Calculated results with some random noise added

| Crystal | Symmetry | System | Method | Remark | Result |
|---|---|---|---|---|---|
| HfZrO$_4$ | Pc | (C$_\text{O}$–F$_\text{O}$) defect complex, modeled as an ordered alloy | approximate hybrid DFT (HSE06) | - | pair binding energy (positive = bound) for neutral defects 3.27 eV |
| 4H-SiC | - | (Cl$_\text{C}$–P$_\text{Si}$) defect complex | approximate hybrid DFT (HSE06) | - | pair binding energy (positive = bound) for (Cl$_\text{C}$-P$_\text{Si}$)[0] formed from Cl$_\text{C}$[-] + P$_\text{Si}$[+] 1.43 eV |
| wurtzite AlN | P6$_3$mc | (Ca$_\text{Al}$–S$_\text{N}$) defect complex | approximate hybrid DFT (HSE06) | - | pair binding energy (positive = bound) for Fermi level at the conduction band minimum -0.14 eV |
| C-type Y$_2$O$_3$ | - | (Zr$_\text{Y}$–Zr$_\text{Y}$) defect complex | approximate hybrid DFT (HSE06) | - | pair binding energy (positive = bound) for (Zr$_\text{Y}$-Zr$_\text{Y}$)[0] formed from Zr$_\text{Y}$[0] + Zr$_\text{Y}$[0] 0.22 eV |
| diamond-cubic Ge | Fd$\bar{3}$m | H$_\text{i}$ diffusion, q = +1 | approximate DFT (r2SCAN) | - | migration barrier for 3D diffusion 0.9 eV |
| zircon-type HfSiO$_4$ | I4$_1$/amd | Ti$_\text{i}$ diffusion, q = +4 | approximate hybrid DFT (HSE06) | r2SCAN's barrier changed by +0.55 eV from the smaller supercell to the larger, so it may not be converged in the cell's size | migration barrier along [0 0 1] 0.92 eV |
| h-BN | P63/mmc | Be on B's site next to a vacancy of B | approximate hybrid DFT (HSE06) | Be_B–v_B can rearrange into a lower defect | (-/2-) defect level above the top of the valence band 2.75 eV |
| monoclinic HfO$_2$ | - | (Sn$_\text{Hf}$–H$_\text{i}$) defect complex | approximate hybrid DFT (HSE06) | - | pair binding energy (positive = bound) for neutral defects 0.65 eV |
| c-Si | - | (As$_\text{Si}$–C$_\text{i}$) defect complex | approximate hybrid DFT (HSE06) | - | pair binding energy (positive = bound) for (As$_\text{Si}$-C$_\text{i}$)[-] formed from As$_\text{Si}$[+] + C$_\text{i}$[-] + e⁻ 0.7 eV |
| anatase (TiO$_2$) | - | (Mg$_\text{Ti}$–Mg$_\text{Ti}$) defect complex | approximate hybrid DFT (HSE06) | the host may rearrange around Mg_Ti–Mg_Ti(0) | pair binding energy (positive = bound) for (Mg$_\text{Ti}$-Mg$_\text{Ti}$)[0] formed from Mg$_\text{Ti}$[0] + Mg$_\text{Ti}$[0] 0.59 eV |
| β-Si$_3$N$_4$ | P6$_3$/m | (B$_\text{Si}$–Hf$_\text{Si}$) defect complex | approximate hybrid DFT (HSE06) | - | pair binding energy (positive = bound) for (B$_\text{Si}$-Hf$_\text{Si}$)[0] formed from B$_\text{Si}$[0] + Hf$_\text{Si}$[0] 0.19 eV |
| theta-Al$_2$O$_3$ | - | (Si$_\text{Al}$–Vac$_\text{Al}$) defect complex | approximate hybrid DFT (HSE06) | the host may rearrange around Si_Al–v_Al(+2); the host may rearrange around v_Al(+1) | pair binding energy (positive = bound) for (Si$_\text{Al}$-Vac$_\text{Al}$)[2+] formed from Si$_\text{Al}$[+] + Vac$_\text{Al}$[+] -1.12 eV |